MnMgLaTe3 [Cm] | ML-r²SCAN+rVV10 | CBM effective mass: 0.98 m_e
WMgRbN3 [R-3] | ML-r²SCAN+rVV10 | CBM effective mass: 1.10 m_e
C6B4At2O2Se [P21/c] | ML-r²SCAN+rVV10 | CBM effective mass: 1.31 m_e
C12H18Cu4I4N4 [P-1] | ML-r²SCAN+rVV10 | CBM effective mass: 5.4 m_e
NaLiTcBr6 [P-31c] | ML-r²SCAN+rVV10 | CBM effective mass: 8.3 m_e
Cs3OsF7 [P4/mbm] | ML-r²SCAN | CBM effective mass: 30 m_e
Al6Ni5O14 [Pmma] | ML-r²SCAN | CBM effective mass: 4.9 m_e
In2MnY3PS6O [P2/c] | ML-HSE06 with spin-orbit coupling where it matters, over all directions | CBM effective mass: 1.18 m_e